According to ML-r²SCAN+rVV10, Pt3Sn(111) on Hf-ended HfB2(0001) (aluminium diboride structure) (remark: this method failed a lab check) has a work of separation of 5.03 J/m².

According to ML-r²SCAN+rVV10, the lead(111)–YLF(112) (scheelite type) interface (remark: this method failed a lab check) has a work of separation of 0.26 J/m².